formula	space group	case	theory	remark	result
In4Sr3Ge4	Immm	-	ML-r2SCAN	-	plasma frequency 3.60 eV
Ge36H26Se4	P-1	-	ML-r2SCAN+rVV10	-	hole mass 0.74 m_e
Zr2HfCa3N6	C2/m	As in an interstitial position, at the allowed chemical potentials that minimize its formation energy	ML-r2SCAN with HSE06 band edges	further charges may be stable	formation energy with Fermi level in mid gap 5.64 eV
AlB2 (10-12) (P6/mmm)/SrSnO3 (001) (Pnma) Schottky contact	-	-	ML-r2SCAN+rVV10 with HSE06 band edges	this method failed a lab check	electron barrier -0.08 eV